Output of a DFT surrogate for real and hypothetical materials.

Task: estimate the ML model of a dielectric-dependent hybrid + SOC result for the Ba0.5Sr0.5Zr0.25Ti0.75O3–Sr0.5Ca0.5Sn0.25Ti0.75O3 heterointerface, pseudomorphic on SrTiO3(001) (remark: this method failed a lab check).
Answer: band offset VBM(Ba0.5Sr0.5Zr0.25Ti0.75O3) − VBM(Sr0.5Ca0.5Sn0.25Ti0.75O3) 0.20 eV

Task: estimate the ML model of a dielectric-dependent hybrid + SOC result for the CaZrO3–Ca0.5Sr0.5HfO3 heterointerface, pseudomorphic on Sr0.5Pb0.5Zr0.25Ti0.75O3(001) (remark: this method failed a lab check).
Answer: band offset VBM(CaZrO3) − VBM(Sr0.5Ca0.5HfO3) 0.05 eV

Task: estimate the ML model of a dielectric-dependent hybrid + SOC result for PbTiO3/KTa0.5Nb0.5O3 on NaSbO3(001) (remark: this method failed a lab check).
Answer: band offset VBM(PbTiO3) − VBM(KTa0.5Nb0.5O3) 1.41 eV

Task: estimate the ML model of a dielectric-dependent hybrid + SOC result for the β-Al1.5In0.25Ga0.25O3–β-Ga0.75Al1.25O3 heterointerface, pseudomorphic on β-Al0.75Ga1.25O3(010) (remark: this method failed a lab check).
Answer: band offset VBM(β-Al1.5In0.25Ga0.25O3) − VBM(β-Al1.25Ga0.75O3) -0.13 eV

Task: estimate the ML model of a dielectric-dependent hybrid + SOC result for the KNbO3–AgTaO3 heterointerface, pseudomorphic on K0.5Ag0.5TaO3(001) (remark: this method failed a lab check).
Answer: band offset VBM(KNbO3) − VBM(AgTaO3) -0.44 eV

Task: estimate the ML model of a dielectric-dependent hybrid + SOC result for the β-Al0.25In0.5Ga1.25O3–β-AlGaO3 heterointerface, pseudomorphic on β-Al0.5Ga1.5O3(001) (remark: this method failed a lab check).
Answer: band offset VBM(β-Al0.25In0.5Ga1.25O3) − VBM(β-AlGaO3) 0.38 eV

Q: What does an ML model of a dielectric-dependent hybrid + SOC give for the CaGe0.25Ti0.75O3–KNb0.25Ta0.75O3 heterointerface, pseudomorphic on SrSn0.5Ti0.5O3(001) (remark: this method failed a lab check)?
A: The band offset VBM(CaTi0.75Ge0.25O3) − VBM(KTa0.75Nb0.25O3) is 0.08 eV.

Q: What does an ML model of a dielectric-dependent hybrid + SOC give for β-Al0.5Ga1.5O3/β-AlIn0.5Ga0.5O3 on β-Ga2O3(010) (remark: this method failed a lab check)?
A: The band offset VBM(β-Al0.5Ga1.5O3) − VBM(β-AlIn0.5Ga0.5O3) is 0.12 eV.